## Ti3Al3C5 in P63/mmc
ML-r2SCAN results
sunlight absorbed by an opaque piece: 61.5 %

## triclinic Zr6InBr11 in P-1, no. 2
ML-r2SCAN+rVV10 results
Young's modulus: 37.8 GPa

## hexagonal NaMgAs in P63/mmc, no. 194, at 300 K
ML-r2SCAN results
lattice thermal conductivity in 100 nm grains: 2.27 W/(m K)

## Pm-3m TmIn3(110) on Fd-3m Si(111)
ML-r2SCAN+rVV10 results
interface dipole: -1.07 eV